Machine-learning estimates, not calculations

| formula | theory | remark | result |
|---|---|---|---|
| Y (0001) coating on Si₃N₄ (101̄0) (α-silicon nitride type) | ML-predicted r²SCAN+rVV10 | this method failed its lab check | separation work 3.57 J m-2 |
| cubic YH₂ (111)/hexagonal BaAg₅ (101̄0) | ML-predicted r²SCAN+rVV10 | - | ideal work of separation (W_sep) 1.29 J m-2 |